Output of a DFT surrogate for materials that may not exist (not first-principles results).

Li6MgCrGaO10 (space group Imma)
functional: ML-r²SCAN
shear modulus of elasticity: 69 GPa

indium orthoniobate (InNbO4) (space group P2/c), Vac_Nb
functional: ML-r²SCAN with HSE06 band edges
remark: further charges may be stable
transition level ε(-/0) measured from the VBM: 2.12 eV

metallic silver (Ag), dilute Ge impurity
functional: ML-r²SCAN
solution enthalpy referenced to the pure solute element: 0.46 eV

La4PdS7 (lanthanum palladium sulfide) (space group C2/m)
functional: ML-r²SCAN
bulk modulus B: 65 GPa

PSiSe3 (space group C2/m)
functional: ML-r²SCAN+rVV10
shear modulus of elasticity: 13.9 GPa

In0.6875Ga0.3125As/AlAs0.25Sb0.75 heterojunction, pseudomorphic on InP(001)
functional: ML-HSE06 with spin–orbit coupling
remark: this method failed a lab check
CBO (AlAs0.25Sb0.75 − In0.6875Ga0.3125As): 0.99 eV

Ca6Mg3SiSb2N2 (space group P-3m1)
functional: ML-HSE06
predicted electronic band gap: 0.66 eV

Zr4MoN4 (space group I4/m)
functional: ML-GGA-PBEsol
resistivity ρ at 300 K: 32.8 μΩ-cm

interface between TaSi2 and H-terminated diamond(110)
functional: ML-r²SCAN with HSE06 band edges
remark: this method failed a lab check
n-type barrier height: 4.91 eV

Al0.0625Ga0.9375As/In0.1875Al0.8125As0.125Sb0.875 on In0.9375Ga0.0625P(001)
functional: ML-HSE06 with spin–orbit coupling
remark: this method failed a lab check
CBO (In0.1875Al0.8125As0.125Sb0.875 − Al0.0625Ga0.9375As): 0.53 eV

indium monophosphide (InP) (space group P63mc), (10-10) slab, from the bulk band edges
functional: ML-HSE06
ionization potential: 5.53 eV

P6/mmm ZrB2(11-20) on P-4m2 InGaSb2(001) [zincblende (100)]
functional: ML-r²SCAN+rVV10
remark: this method failed a lab check
interface separation energy: 2.11 J m-2

cubic ZnSe(110)/β-SiB3(010)
functional: ML-r²SCAN+rVV10 with HSE06 band edges
VBO (ZnSe − SiB3): -0.21 eV

cubic Ta3Al2C(100) on top of orthorhombic Cu2GeTe3(010)
functional: ML-r²SCAN+rVV10
remark: this method failed a lab check
interface separation energy: 2.13 J m-2

NaRaScSi2O7 (space group P21/m), Vac_Ra, optimal growth conditions for forming the defect
functional: ML-r²SCAN with HSE06 band edges
remark: further charges may be stable
defect formation energy at mid-gap: 0.22 eV

La3Al/a-HfSiO4 interface
functional: ML-r²SCAN
remark: a learned potential made the glass; this method failed a lab check
metal gate effective work function: 3.68 eV